compound & symmetry & theory & remark & highest-frequency Γ mode without LO–TO splitting [cm^-1] \\
\hline
HfMo$_2$O$_8$ (hafnium molybdate) & C2/c, #15 & ML-DFT-r2SCAN & without LO-TO splitting & 986 \\
Bi$_3$SbTe$_3$ & I4$_1$32, #214 & ML-r2SCAN+rVV10 & without LO-TO splitting & 141 \\
MnMoO$_4$ (manganese(II) molybdate) & P2/c, #13 & ML-r2SCANh & without LO-TO splitting & 861 \\
HfZr5Pd6 & C2/m & ML-DFT-r2SCAN & without LO-TO splitting & 197 \\